compound; symmetry; theory; result
tetragonal Ni2AsTe; P4/nmm, No. 129; ML-r2SCAN+rVV10; energy of the lowest non-ferromagnetic order relative to the ferromagnetic state -2 meV per magnetic atom
rhombohedral GaRhF6; R-3, No. 148; ML-r2SCAN meta-GGA; C11 94 GPa